Machine-learning estimates, not calculations

Within estimated r2SCAN+rVV10, R-3 CaPdF6(01-12) with a P42/mnm TaO2(100) overlayer (remark: this method failed a lab check: work of separation) is found to have an interface separation energy of 3.53 J/m^2. C2221 Y3TaO7(100) with an I-42m Cu2CdGeTe4(110) overlayer was studied in estimated r2SCAN+rVV10, where its interface separation energy equals 0.61 J/m^2. Within estimated r2SCAN+rVV10, P-43m Cu3VS4(110) with a P212121 GeF2(100) overlayer is found to have an interface separation energy of 0.61 J/m^2. Within estimated r2SCAN+rVV10, Ccce AuSn4(010) on P6/mmm YB2(10-11) is found to have an interface separation energy of 1.86 J/m^2.